Formula  Space group  Case  Functional  Remark  Result
ScAg₃Au₁₂  No. 123  -  ML-r²SCAN  -  imaginary part of the interband dielectric function at 1.25 eV 21.5
Al₄C₂SeS  No. 82  B dopant on a C site  ML-DD-RSH-CAM  further charges may be stable  donor ionization energy (0/+1) 1.80 eV
Hf₄Cu₄Si₃C₂S  No. 8  -  ML-r²SCAN  -  minimum unscreened ħω_p over polarizations 1.70 eV
ZrMn₂P₅S₃  No. 221  -  ML-r²SCAN  -  Young's modulus E 134 GPa
Sb₃PH₁₂O₁₂  No. 30  -  ML-r2SCAN+rVV10 shifted to the HSE06 gap  -  optical constant n at 589 nm 1.79
Mg₄Te₃O  No. 25  300 K  ML-r2SCAN+rVV10  -  τ_median of heat-conducting phonons 18.7 ps
Ba₅LaTe₆  No. 12  -  ML-r2SCAN+rVV10  -  predicted band gap with SOC 0.00 eV
Pr₄P₂Se  No. 166  -  ML-r2SCAN+rVV10  -  imaginary part of the interband dielectric function at 3 eV 8.0
CoNiF₅  No. 71  -  ML-r2SCAN+U shifted to the HSE06 gap  -  refractive index extrapolated to infinite wavelength 1.66
Mg4Rh3Cu  I4/mmm  -  ML-r²SCAN  -  σ_abs/V for a small spherical nanoparticle in water at λ = 400–700 nm 23.3 μm²/μm³
BaSrSc4Te8  P-1  -  ML-r2SCAN+rVV10  -  effective electron mass in the c direction 0.98 m_0
HfAu₂Zn₂  No. 70  -  ML-r²SCAN  -  imaginary part of the interband dielectric function at 1 eV 35.9
Ca2Ir5SnIn2  P4/mbm  -  ML-r²SCAN  -  average interband contribution to Im(ε) in the 800–2500 nm range 34.1
WOTe  P4/nmm  -  ML-r²SCAN  -  resistivity × MFP, worst axis 237 ×10⁻¹⁶ Ω m²
Au3SiBi  P21/c  -  ML-r²SCAN  -  daylight transmittance of a 10 nm film 18.6 %
Cr₂CSe  No. 194  -  ML-r²SCAN  -  ρ 6.35 g/cm³